Properties predicted by machine learning for known or invented materials (not first-principles results)

hexagonal vanadium aluminum carbide (0001)/monoclinic Nb6C5 (021) / ML-r2SCAN+rVV10 / shortest distance across the interface 2.03 Å
tetragonal Sr4As2O (101)/orthorhombic cadmium diphosphide (100) / ML-r2SCAN+rVV10 / shortest distance across the interface 2.53 Å
Cmc21 WP2(010) on Pa-3 RuS2(100) / ML-r2SCAN+rVV10 / shortest distance across the interface 2.16 Å
Pm-3m NdCd(110) on Pn-3m Ag2O(110) / ML-r2SCAN+rVV10 / shortest distance across the interface 2.13 Å
rhombohedral ferric oxide (01-12)/monoclinic HgCdO2 (11-1), coincidence cell 2 / ML-r2SCAN+rVV10 / shortest distance across the interface 1.97 Å
tetragonal calcium hydride iodide (001)/cubic thorium dioxide (111) / ML-r2SCAN+rVV10 / shortest distance across the interface 3.40 Å
tetragonal zinc fluoride (110)/anosovite-type tantalum(V) nitride (001) / ML-r2SCAN+rVV10 / shortest distance across the interface 1.99 Å
trigonal tellurium (10-10)/cubic LuNiSb (110), coincidence cell 3 / ML-r2SCAN+rVV10 / shortest distance across the interface 2.54 Å
orthorhombic germanium selenide (001)/tetragonal K2HgO2 (001) / ML-r2SCAN+rVV10 / shortest distance across the interface 3.12 Å
trigonal tin disulfide (0001)/high-temperature barium metasilicate (001) / ML-r2SCAN+rVV10 / shortest distance across the interface 3.07 Å
tetragonal TiGa3 (101)/hexagonal CaIn2P2 (0001) / ML-r2SCAN+rVV10 / shortest distance across the interface 2.63 Å
tetragonal tungsten monoboride (001)/B1 magnesium oxide (100) / ML-r2SCAN+rVV10 / shortest distance across the interface 2.29 Å